tetragonal TbAl₃Ge (#107) / ML-DFT (r2SCAN) / visible transmittance T_vis at a film thickness of 10 nm: 17 %
orthorhombic La₆Hg₅Sb (#65) / ML-DFT (r2SCAN) / visible transmittance T_vis at a film thickness of 10 nm: 27 %
orthorhombic CuBi₂B₂ (#47) / ML-DFT (r2SCAN) / visible transmittance T_vis at a film thickness of 10 nm: 27 %
orthorhombic Ir₃Cu (#65) / ML-DFT (r2SCAN) / visible transmittance T_vis at a film thickness of 10 nm: 13 %
orthorhombic CaMg₁₀SnTe₄ (#71) / ML-DFT (r2SCAN) / visible transmittance T_vis at a film thickness of 10 nm: 30 %
rhombohedral Sr₃Mg₂Ga₃P₄Rh₄ (#160) / ML-DFT (r2SCAN) / visible transmittance T_vis at a film thickness of 10 nm: 40 %
Ti3ZnFeNi3Au (P63/mmc) / ML-DFT (r2SCAN) / visible transmittance T_vis at a film thickness of 10 nm: 18 %
orthorhombic Zr₄BiSb (#63) / ML-DFT (r2SCAN) / visible transmittance T_vis at a film thickness of 10 nm: 28 %
Sm6O (P-31m) / ML-DFT (r2SCAN) / visible transmittance T_vis at a film thickness of 10 nm: 24 %
tetragonal F₃NbSe₂ (#99) / ML-r2SCAN+rVV10 / visible transmittance T_vis at a film thickness of 10 nm: 73 %
rhombohedral BaNa₃Nd₃Al₈Hg₃₆ (#166) / ML-DFT (r2SCAN) / visible transmittance T_vis at a film thickness of 10 nm: 18 %
tetragonal Pd₇SnGe₂As₂ (#139) / ML-DFT (r2SCAN) / visible transmittance T_vis at a film thickness of 10 nm: 20 %
cubic Hf₃Ni₇Pt₄ (#221) / ML-DFT (r2SCAN) / visible transmittance T_vis at a film thickness of 10 nm: 11 %
SrNiAs (I41md) / ML-DFT (r2SCAN) / visible transmittance T_vis at a film thickness of 10 nm: 45 %
monoclinic Cu₅Au (#8) / ML-DFT (r2SCAN) / visible transmittance T_vis at a film thickness of 10 nm: 32 %
hexagonal Ba₂PdMgP₂ (#187) / ML-r2SCAN+rVV10 / visible transmittance T_vis at a film thickness of 10 nm: 42 %